# Approximate values from a learned model

amorphous Si50La30B20 oxynitride with 50% N by ML-r2SCAN (remark: a learned potential made the glass) -> low-frequency dielectric constant 13
amorphous Si68B32 oxynitride with 20% N by ML-r2SCAN (remark: a learned potential made the glass) -> low-frequency dielectric constant 4.3
Zr$_{37}$Te$_{45}$Se$_{18}$ glass by ML-r2SCAN (remark: a learned potential made the glass) -> low-frequency dielectric constant 21
56.8TiO$_{2}$-37.9SiO$_{2}$-5.3Lu$_{2}$O$_{3}$ glass (mol%) by ML-r2SCAN (remark: a learned potential made the glass) -> low-frequency dielectric constant 13
38SiO$_{2}$-33GeO$_{2}$-29HfO$_{2}$ glass (mol%) by ML-r2SCAN (remark: a learned potential made the glass) -> low-frequency dielectric constant 7.3
amorphous In83Fe9Ge8 oxide by ML-r2SCAN (remark: a learned potential made the glass) -> low-frequency dielectric constant 16
90.7SiO$_{2}$-5.5Al$_{2}$O$_{3}$-3.8In$_{2}$O$_{3}$ glass (mol%) by ML-r2SCAN (remark: a learned potential made the glass) -> low-frequency dielectric constant 4.6
amorphous Ge37As30Se33 by ML-r2SCAN (remark: a learned potential made the glass) -> low-frequency dielectric constant 18
83.2HfO$_{2}$-8.1Ta$_{2}$O$_{5}$-8.6ZrO$_{2}$ glass (mol%) by ML-r2SCAN (remark: a learned potential made the glass) -> low-frequency dielectric constant 20
43.9Ta$_{2}$O$_{5}$-44.6TiO$_{2}$-11.5SiO$_{2}$ glass (mol%) by ML-r2SCAN (remark: a learned potential made the glass) -> low-frequency dielectric constant 19
Hf$_{0.92}$Ta$_{0.08}$O$_{0.836}$N$_{0.803}$ glass by ML-r2SCAN (remark: a learned potential made the glass) -> low-frequency dielectric constant 25
Ga$_{28}$Ge$_{14}$Se$_{58}$ glass by ML-r2SCAN (remark: a learned potential made the glass) -> low-frequency dielectric constant 12
Si$_{31}$Ga$_{9}$S$_{60}$ glass by ML-r2SCAN (remark: a learned potential made the glass) -> low-frequency dielectric constant 6.3
amorphous Zr55Hf45 oxynitride with 65% N by ML-r2SCAN (remark: a learned potential made the glass) -> low-frequency dielectric constant 29
66PbO-34SrO glass (mol%) by ML-r2SCAN (remark: a learned potential made the glass) -> low-frequency dielectric constant 16
La$_{0.48}$Si$_{0.46}$Al$_{0.06}$O$_{1.28}$N$_{0.3}$ glass by ML-r2SCAN (remark: a learned potential made the glass) -> low-frequency dielectric constant 16
amorphous Si94Al6 oxynitride with 10% N by ML-r2SCAN (remark: a learned potential made the glass) -> low-frequency dielectric constant 4.3
Zr$_{65}$H$_{14}$N$_{21}$ glass (mass density 2.219 g cm⁻³) by ML-r2SCAN (remark: a learned potential made the glass) -> low-frequency dielectric constant 17
amorphous Al76Zr13P11 oxide by ML-r2SCAN (remark: a learned potential made the glass) -> low-frequency dielectric constant 9
amorphous Hf63Co37 oxide by ML-r2SCAN (remark: a learned potential made the glass) -> low-frequency dielectric constant 18
amorphous Si86La14 oxide by ML-r2SCAN (remark: a learned potential made the glass) -> low-frequency dielectric constant 5.9
amorphous As76Pb24 oxide by ML-r2SCAN (remark: a learned potential made the glass) -> low-frequency dielectric constant 13
64.6SnO$_{2}$-22Al$_{2}$O$_{3}$-13.4GeO$_{2}$ glass (mol%) by ML-r2SCAN (remark: a learned potential made the glass) -> low-frequency dielectric constant 12
amorphous Si47Sr44Co9 oxide by ML-r2SCAN (remark: a learned potential made the glass) -> low-frequency dielectric constant 9
Ge$_{8}$S$_{67}$Se$_{25}$ glass by ML-r2SCAN (remark: a learned potential made the glass) -> low-frequency dielectric constant 5.4
Si$_{62}$Te$_{38}$ glass by ML-r2SCAN (remark: a learned potential made the glass) -> low-frequency dielectric constant 13
amorphous Ta70Ba25Ti5 oxide by ML-r2SCAN (remark: a learned potential made the glass) -> low-frequency dielectric constant 17
amorphous Si93N7 oxynitride with 16% N by ML-r2SCAN (remark: a learned potential made the glass) -> low-frequency dielectric constant 4.7
70La$_{2}$O$_{3}$-30Sc$_{2}$O$_{3}$ glass (mol%) by ML-r2SCAN (remark: a learned potential made the glass) -> low-frequency dielectric constant 25
77Al$_{2}$O$_{3}$-23HfO$_{2}$ glass (mol%) by ML-r2SCAN (remark: a learned potential made the glass) -> low-frequency dielectric constant 10
amorphous Ge41Sb24Se35 by ML-r2SCAN (remark: a learned potential made the glass) -> low-frequency dielectric constant 26
amorphous Sb24Si23Ge53 by ML-r2SCAN (remark: a learned potential made the glass) -> low-frequency dielectric constant 23